This document contains no calculations or measurements, only machine-learned estimates of what each named method would give. Some random noise has been added.

Method: ML-estimated r2SCAN+rVV10; property: relaxed work of separation (impurity left on the energetically preferred surface); structure: Na(110) in contact with baddeleyite-type ZrO2(111) across an interface containing 13.2 atoms/nm² of F (remark: this method failed a lab check: a work of adhesion's change between two substrates); value: about 1.1 J/m2.
For an overlayer of Sb(0001) on W2B(101) (CuAl2 structure) with Cl at 10.9 atoms per nm² at the buried interface (remark: not checked against measurements), we find the ML-estimated r2SCAN film-substrate work of separation (including relaxation, with the impurity remaining on the surface where it is more stable) to be 0.12 J/m2.
[ML-estimated r2SCAN] The relaxed separation work (lower of the values for leaving the impurity on the film or on the substrate) for In(101) on anti-anatase-type Mo2N(100) with Mn at an areal density of 6.0 nm^-2 where the two meet (remark: not checked against measurements) is 2.17 J/m².
If you need the impurity-modified work of separation for the interface between V(110) and PbF2(111) (fluorite structure) containing F at an areal density of 3.3 nm^-2 (remark: not checked against measurements), ML-estimated r2SCAN gives 1.43 J/m2.
Checked the ML-estimated r2SCAN relaxed work of separation for RuAl(110) on B-ended aluminium diboride-type ZrB2(0001) with S at a coverage of 2/3 ML where the two meet (remark: not checked against measurements) and got 0.5 J/m2.
If you need the relaxed interfacial work of separation for the Sb(0001)-on-Ta2Si(101) (CuAl2 structure) interface carrying S at 1.33 monolayer coverage (remark: not checked against measurements), ML-estimated r2SCAN gives about 0.1 J/m².
We report the ML-estimated r2SCAN relaxed separation work (lower of the values for leaving the impurity on the film or on the substrate) for the Cu(001)/RuB2(110) (ruthenium diboride structure) interface with 3.4e14 atoms/cm² of B (remark: not checked against measurements) as 3.02 J/m².
Method: ML-estimated r2SCAN+rVV10; property: relaxed film-substrate work of separation; structure: In(101) bonded to Ta-ended Ta2N(0001) (ε-Fe2N structure) with 3.3 Cl atoms per square nanometre in between (remark: this method has passed no lab check, and failed one on pairs that react); value: 1.7 J/m2.
